Estimates from a network trained on simulations for real and hypothetical materials (not simulated directly):

We ran ML-r2SCAN with HSE06 band edges on a titanium-for-tantalum substitution in Bi7Ta3O18 (#1) (remark: further charges may be stable) and found that its charge-state transition level (1-/0) referenced to the VBM is 0.5 eV. We ran ML-r2SCAN+U on LiV9Ni2PO19 (Cm) and found that its effective mass of holes is 10 m0. We ran ML-DD-r2SCANH with spin-orbit coupling on SrLaAl3O7 (#35) and found that its predicted energy gap is 7.8 eV. We ran ML-r2SCAN with HSE06 band edges on a zirconium-for-lanthanum substitution in LaAlO3 (#167) (remark: further charges may be stable) and found that its charge-state transition level (1-/0) referenced to the VBM is 5.3 eV. When 34.2Ta2O5·45.6SiO2·20.1ZrO2 glass is calculated with ML-DFT-r2SCAN (remark: a learned potential made the glass), the static relative permittivity εr is 12. We ran ML-DFT-r2SCAN on a neutral S vacancy in KPrCd2S4 (P-3m1) (S-rich) and found that its ΔEf is 3.1 eV. We ran an ML model of a dielectric-dependent hybrid with spin–orbit coupling on LaSc0.75Al0.25O3/YLuO3 on LaScO3(001) (remark: this method failed a lab check) and found that its conduction band offset of the second layer with respect to the first layer is 0.4 eV. We ran ML-r2SCAN with HSE06 band edges on antisite titanium on the neodymium sublattice in Nd4Ti3O12 (#148) (growth conditions giving the lowest defect formation energy) (remark: further charges may be stable) and found that its formation energy ΔEf with the Fermi level at the center of the bandgap is 0.0 eV.